Estimates for ideal, clean interfaces

We ran ML-predicted r2SCAN+rVV10 on the Rh2P(111)/SiC2N4(110) interface (remark: this method failed a lab check: work of separation) and found that its work of separation is 0.46 J m⁻².
We ran ML-predicted r2SCAN+rVV10 on Ce(001) on a Ta2C(0001) substrate (remark: this method has passed no lab check, and failed one on pairs that react) and found that its work of separation is 3.55 J m⁻².
When W(110) on a Ta3N5(011) substrate is calculated with ML-predicted r2SCAN+rVV10 (remark: this method failed its lab check), the work of separation is 2.56 J m⁻².
When Sc(0001) on a SrMoO3(110) substrate is calculated with ML-predicted r2SCAN+rVV10 (remark: this method has passed no lab check, and failed one on pairs that react), the work of separation is 3.33 J m⁻².
When the Ca2PI(10-14)/MgF2(100) interface is calculated with ML-predicted r2SCAN+rVV10, the work of separation is 0.45 J m⁻².
We ran ML-predicted r2SCAN+rVV10 on the Ta3B2(110)/Rh2P(110) interface and found that its work of separation is 4.43 J m⁻².
When the CoSn(20-21)/Sr2Ge(100) interface is calculated with ML-predicted r2SCAN+rVV10 (remark: this method failed a lab check: work of separation), the work of separation is 1.3 J m⁻².
When the AgScSe2(10-14)/Sr2ZnN2(001) interface is calculated with ML-predicted r2SCAN+rVV10, the work of separation is 1.09 J m⁻².
When the Zr5Te4(100)/VRh3(110) interface is calculated with ML-predicted r2SCAN+rVV10, the work of separation is 2.95 J m⁻².
When the Al4C3(0001)/tetragonal BaTiO3(100) interface is calculated with ML-predicted r2SCAN+rVV10, the work of separation is 1.76 J m⁻².
When Ru(0001) on ZrO2(110) (polar orthorhombic hafnia structure) is calculated with ML-predicted r2SCAN+rVV10 (remark: this method failed a lab check: a work of adhesion's change between two substrates), the work of separation is 1.97 J m⁻².
We ran ML-predicted r2SCAN+rVV10 on the Ca(110)/SrY2O4(001) interface (remark: this method failed a lab check: work of separation) and found that its work of separation is 1.03 J m⁻².
When the WP2(010)/Sr(10-11) interface is calculated with ML-predicted r2SCAN+rVV10, the work of separation is 2.01 J m⁻².
When the Be(0001)/Ba3P4(010) interface is calculated with ML-predicted r2SCAN+rVV10 (remark: this method failed a lab check: work of separation), the work of separation is 1.16 J m⁻².
We ran ML-predicted r2SCAN+rVV10 on the Zr(10-10)/tetragonal ZrO2(001) interface (remark: this method failed a lab check: work of separation) and found that its work of separation is 2.55 J m⁻².
When RuAl(110) on a TaN-terminated Ta2N(−12−11) substrate is calculated with ML-predicted r2SCAN+rVV10 (remark: this method has passed no lab check, and failed one on pairs that react), the work of separation is 4.39 J m⁻².
We ran ML-predicted r2SCAN+rVV10 on the Nb2B3(010)/MnS(100) interface (remark: this method failed a lab check: work of separation) and found that its work of separation is 2.1 J m⁻².
When the Al(100)/LaN(100) interface is calculated with ML-predicted r2SCAN+rVV10 (remark: this method failed a lab check: work of separation), the work of separation is 1.36 J m⁻².
We ran ML-predicted r2SCAN+rVV10 on the trigonal GeO2(10-10)/GaSe(0001) (P6_3/mmc) interface and found that its work of separation is 0.11 J m⁻².
We ran ML-predicted r2SCAN+rVV10 on Fm-3m Au(100) on Pm-3m CsPbBr3(100) (remark: this method failed a lab check: work of separation) and found that its work of separation is 0.66 J m⁻².
We ran ML-predicted r2SCAN+rVV10 on Fe(110) on Nb2O5(110) (B-type pentoxide structure) (remark: this method failed a lab check: a work of adhesion's change between two substrates) and found that its work of separation is 1.6 J m⁻².
We ran ML-predicted r2SCAN+rVV10 on the ZnSiAs2(110)/rhombohedral LaAlO3(10-14) interface and found that its work of separation is 1.78 J m⁻².
When the monoclinic ZrO2(11-1)/BAs(100) interface is calculated with ML-predicted r2SCAN+rVV10, the work of separation is 1.62 J m⁻².
When the SrPd2(110)/BeTe(100) interface is calculated with ML-predicted r2SCAN+rVV10 (remark: this method failed a lab check: work of separation), the work of separation is 1.73 J m⁻².